Neural-network predictions for known or invented materials (not simulated directly)

Compound, Functional, Remark, Material density [g/cm³]
"amorphous C-Nb-Si-B (23 at.% Nb, 13 at.% Si and 6 at.% B, balance C)", ML-r2SCAN meta-GGA, a learned potential made the glass, 5.54
"amorphous zinc germanium aluminum oxide (Ge/(Zn+Ge+Al) = 0.32, Al/(Zn+Ge+Al) = 0.11)", ML-r2SCAN+rVV10, a learned potential made the glass, 4.85
amorphous In-B-Bi-O (cation ratio In:B:Bi = 59:24:17), ML-r2SCAN+rVV10, a learned potential made the glass, 6.51
"amorphous zinc gallium indium yttrium oxide (Ga/(Zn+Ga+In+Y) = 0.29, In/(Zn+Ga+In+Y) = 0.25, Y/(Zn+Ga+In+Y) = 0.1)", ML-r2SCAN+rVV10, a learned potential made the glass, 5.80
amorphous Bi54Zn24Al22 oxide, ML-r2SCAN+rVV10, a learned potential made the glass, 7.14
"Fe-Ti-Zn glass (38 at.% Ti and 19 at.% Zn, balance Fe)", ML-r2SCAN meta-GGA, a learned potential made the glass, 6.37
"amorphous HfAlMgON (16.9 at.% Hf, 14.5 at.% Al, 9.9 at.% Mg, 45.2 at.% O and 13.5 at.% N)", ML-r2SCAN+rVV10, a learned potential made the glass, 6.38
amorphous Ta45Ba33Bi22 oxide, ML-r2SCAN+rVV10, a learned potential made the glass, 7.16
"amorphous HfAlSiON (21.8 at.% Hf, 12.5 at.% Al, 6.1 at.% Si, 29.8 at.% O and 29.8 at.% N)", ML-r2SCAN+rVV10, a learned potential made the glass, 7.30
"amorphous tin gallium hafnium oxide (Ga/(Sn+Ga+Hf) = 0.21, Hf/(Sn+Ga+Hf) = 0.12)", ML-r2SCAN+rVV10, a learned potential made the glass, 6.73
"amorphous ZrHfGeON (15.8 at.% Zr, 13.6 at.% Hf, 7.4 at.% Ge, 42.3 at.% O and 20.9 at.% N)", ML-r2SCAN+rVV10, a learned potential made the glass, 7.05
amorphous As43In9Te48, ML-r2SCAN+rVV10, a learned potential made the glass, 5.42
amorphous Co49B45Ta6 oxide, ML-r2SCAN+rVV10, a learned potential made the glass, 4.17
"amorphous Sb-As-Te-Ge (21 at.% As, 19 at.% Te and 12 at.% Ge, balance Sb)", ML-r2SCAN+rVV10, a learned potential made the glass, 5.83
amorphous Y23Ba31Se46, ML-r2SCAN+rVV10, a learned potential made the glass, 5.02
amorphous Al63Hf37 oxynitride with 60% N, ML-r2SCAN+rVV10, a learned potential made the glass, 6.20
"amorphous germanium niobium silicon oxide (Nb/(Ge+Nb+Si) = 0.3, Si/(Ge+Nb+Si) = 0.18)", ML-r2SCAN+rVV10, a learned potential made the glass, 3.53
"amorphous zirconium silicon tantalum oxide (Si/(Zr+Si+Ta) = 0.37, Ta/(Zr+Si+Ta) = 0.16)", ML-r2SCAN+rVV10, a learned potential made the glass, 4.65
"amorphous lanthanum niobium hafnium oxide (Nb/(La+Nb+Hf) = 0.31, Hf/(La+Nb+Hf) = 0.05)", ML-r2SCAN+rVV10, a learned potential made the glass, 5.98
amorphous ITZO (Zn:In:Sn = 52:24:24), ML-r2SCAN+rVV10, a learned potential made the glass, 6.29
"amorphous S-Te-Ge (30 at.% Te and 25 at.% Ge, balance S)", ML-r2SCAN+rVV10, a learned potential made the glass, 3.82
amorphous IGTO (Ga:In:Sn = 67:26:7), ML-r2SCAN+rVV10, a learned potential made the glass, 5.85
"amorphous Se-Ba-As (32 at.% Ba and 3 at.% As, balance Se)", ML-r2SCAN+rVV10, a learned potential made the glass, 5.02
amorphous Fe77Sc15Ta8, ML-r2SCAN meta-GGA, a learned potential made the glass, 7.60
amorphous boron bismuth niobium oxide (B0.82Bi0.11Nb0.07O1.57), ML-r2SCAN+rVV10, a learned potential made the glass, 3.12
amorphous Hf37Al32Zr19La12 oxide, ML-r2SCAN+rVV10, a learned potential made the glass, 6.59
"amorphous HfZrON (20.6 at.% Hf, 14.3 at.% Zr, 55.3 at.% O and 9.8 at.% N)", ML-r2SCAN+rVV10, a learned potential made the glass, 8.01
"amorphous Sb-S-Ge (43 at.% S and 11 at.% Ge, balance Sb)", ML-r2SCAN+rVV10, a learned potential made the glass, 4.54
amorphous S63Nb37 oxide, ML-r2SCAN+rVV10, a learned potential made the glass, 3.50
"Fe-Co-Y glass (18 at.% Co and 8 at.% Y, balance Fe)", ML-r2SCAN meta-GGA, a learned potential made the glass, 7.38
amorphous Si65Sr22Al13 oxide, ML-r2SCAN+rVV10, a learned potential made the glass, 2.89
"Co-P-B glass (17 at.% P and 4 at.% B, balance Co)", ML-r2SCAN meta-GGA, a learned potential made the glass, 8.13